Calculated results with some random noise added

monoclinic HfO2, Ti substitutional on Hf paired with a Lu substitutional on Hf | approximate HSE06 | binding energy of the complex for Lu_Hf^{-} + Ti_Hf^{2-} -> (Lu_Hf-Ti_Hf)^{3-} (positive if bound): -0.35 eV